1. amorphous Co35Si33Al21Ge11 oxide: ML-r2SCAN (remark: a learned potential made the glass) DC dielectric constant 7.1